Properties predicted by machine learning (not first-principles results):

crystal, space group, theory, Fermi-surface rms average of vF [×10⁵ m/s]
Au₅SiSb, #12, ML-r2SCAN meta-GGA, 8.0
SrNi₂Al₉, #191, ML-r2SCAN meta-GGA, 6.22